These calculated values have been blurred a little, so none is exact.

For a system consisting of In0.125Ga0.875As0.5625Sb0.4375/Al0.25Ga0.75As0.5Sb0.5 on GaP0.375Sb0.625(001), the approximate HSE06 with spin–orbit coupling band offset CBM(Al$_{0.25}$Ga$_{0.75}$As$_{0.5}$Sb$_{0.5}$) − CBM(In$_{0.125}$Ga$_{0.875}$As$_{0.5625}$Sb$_{0.4375}$) is 0.30 eV.
Within approximate HSE06 with spin–orbit coupling, the band offset CBM(GaN) − CBM(Al$_{0.125}$Ga$_{0.875}$N) for Al0.125Ga0.875N/GaN on Mg0.0625Zn0.9375O(0001) comes to about -0.32 eV.
The approximate HSE06 with spin–orbit coupling band offset CBM(ZnSe) − CBM(Ge) for a Ge/ZnSe heterostructure, strained to Ge (110) (remark: this method failed a lab check: barrier for electrons) is -0.02 eV.
Within approximate HSE06 with spin–orbit coupling, the band offset CBM(Zn$_{0.125}$Cd$_{0.875}$S$_{0.5625}$Se$_{0.4375}$) − CBM(Zn$_{0.1875}$Mg$_{0.8125}$Se) for a ZnMgSe (Zn content 18.75%)/Zn$_{0.125}$Cd$_{0.875}$S$_{0.5625}$Se$_{0.4375}$ heterostructure, strained to InP (110) comes to about -0.9 eV.
For a system consisting of a GaAs/Al$_{0.0625}$Ga$_{0.9375}$As$_{0.6875}$P$_{0.3125}$ heterostructure, strained to GaAs (001), the approximate HSE06 with spin–orbit coupling band offset CBM(Al$_{0.0625}$Ga$_{0.9375}$As$_{0.6875}$P$_{0.3125}$) − CBM(GaAs) is 0.3 eV.
The band offset CBM(In$_{0.6875}$Ga$_{0.3125}$As) − CBM(Cd$_{0.4375}$Mg$_{0.5625}$S$_{0.4375}$Se$_{0.5625}$) that approximate HSE06 with spin–orbit coupling assigns to a Cd$_{0.4375}$Mg$_{0.5625}$S$_{0.4375}$Se$_{0.5625}$/InGaAs (In content 68.75%) heterostructure, strained to Cd$_{0.125}$Mg$_{0.875}$Se (110) (remark: this method failed a lab check: barrier for electrons) is -0.66 eV.
As for an AlGaAs (Al content 6.25%)/In$_{0.0625}$Ga$_{0.9375}$As$_{0.875}$P$_{0.125}$ heterostructure, strained to GaAs (001), the band offset CBM(In$_{0.0625}$Ga$_{0.9375}$As$_{0.875}$P$_{0.125}$) − CBM(Al$_{0.0625}$Ga$_{0.9375}$As) with approximate HSE06 with spin–orbit coupling comes out at -0.15 eV.
Within the approximate dielectric-dependent hybrid with spin–orbit coupling approximation, the band offset CBM(YAl$_{0.75}$In$_{0.25}$O$_{3}$) − CBM(Sr$_{0.5}$Pb$_{0.5}$Hf$_{0.25}$Ge$_{0.75}$O$_{3}$) for a Sr$_{0.5}$Pb$_{0.5}$Hf$_{0.25}$Ge$_{0.75}$O$_{3}$/YAl$_{0.75}$In$_{0.25}$O$_{3}$ heterostructure, strained to Sr$_{0.5}$Pb$_{0.5}$Hf$_{0.25}$Ge$_{0.75}$O$_{3}$ (001) (remark: this method failed a lab check: barrier for electrons) takes the value about 2.42 eV.
In the approximate HSE06 with spin–orbit coupling description of Ge/Si0.5625Ge0.375Sn0.0625 on Ge(001), the band offset CBM(Si$_{0.5625}$Ge$_{0.375}$Sn$_{0.0625}$) − CBM(Ge) is -0.29 eV.
In the approximate HSE06 with spin–orbit coupling description of a Cd$_{0.3125}$Mg$_{0.6875}$S$_{0.8125}$Se$_{0.1875}$/HgMgS (Hg content 25%) heterostructure, strained to GaAs (001), the band offset CBM(Hg$_{0.25}$Mg$_{0.75}$S) − CBM(Cd$_{0.3125}$Mg$_{0.6875}$S$_{0.8125}$Se$_{0.1875}$) is -0.39 eV.
For a system consisting of a Sr$_{0.5}$Ca$_{0.5}$HfO$_{3}$/LaSc$_{0.5}$In$_{0.5}$O$_{3}$ heterostructure, strained to Sr$_{0.5}$Ca$_{0.5}$HfO$_{3}$ (001) (remark: this method failed a lab check: barrier for electrons), the approximate dielectric-dependent hybrid with spin–orbit coupling band offset CBM(LaSc$_{0.5}$In$_{0.5}$O$_{3}$) − CBM(Sr$_{0.5}$Ca$_{0.5}$HfO$_{3}$) is 0.82 eV.
The entry for a β-Al$_{0.75}$In$_{0.25}$GaO$_{3}$/β-AlIn$_{0.5}$Ga$_{0.5}$O$_{3}$ heterostructure, strained to β-Al$_{0.75}$In$_{0.25}$GaO$_{3}$ (001) records the approximate dielectric-dependent hybrid with spin–orbit coupling band offset CBM(β-AlIn$_{0.5}$Ga$_{0.5}$O$_{3}$) − CBM(β-Al$_{0.75}$In$_{0.25}$GaO$_{3}$) as -0.16 eV.
Note on PbZr0.25Sn0.75O3/BaZrO3 on BaSn0.75Ti0.25O3(001) (remark: this method failed a lab check: barrier for electrons): band offset CBM(BaZrO$_{3}$) − CBM(PbZr$_{0.25}$Sn$_{0.75}$O$_{3}$) with approximate dielectric-dependent hybrid with spin–orbit coupling is 0.87 eV.
In the case of a KTaO$_{3}$/Sr$_{0.5}$Pb$_{0.5}$Zr$_{0.5}$Sn$_{0.5}$O$_{3}$ heterostructure, strained to KTaO$_{3}$ (001) (remark: this method failed a lab check: barrier for electrons), the band offset CBM(Sr$_{0.5}$Pb$_{0.5}$Zr$_{0.5}$Sn$_{0.5}$O$_{3}$) − CBM(KTaO$_{3}$) from approximate dielectric-dependent hybrid with spin–orbit coupling is about 1.24 eV.
